# Estimates from a network trained on simulations

ML-r²SCAN run on Ge3In in P63/mmc, #194 finished: formation energy per atom = 0.2 eV/atom
ML-r²SCAN+rVV10 run on K2TcI4Cl2 in C2/m, #12 finished: formation energy per atom = -1.2 eV/atom
ML-r²SCAN run on ZnMgS2 in P3m1 finished: formation energy per atom = -1.3 eV/atom
ML-r²SCAN+U run on PbCoSiO4 in P21, #4 finished: formation energy per atom = -2.1 eV/atom
ML-r²SCAN run on LiLa6Y2Al9 in P-62c finished: formation energy per atom = -0.4 eV/atom
ML-r²SCAN+U run on CaMo(AsO4)2 in C2/m, #12 finished: formation energy per atom = -2.0 eV/atom
ML-r²SCAN run on Ti14Bi7IrRu2O13 in I-4m2, #119 finished: formation energy per atom = -2.0 eV/atom
ML-r²SCAN run on La5Ru6Ga in Amm2, #38 finished: formation energy per atom = -0.2 eV/atom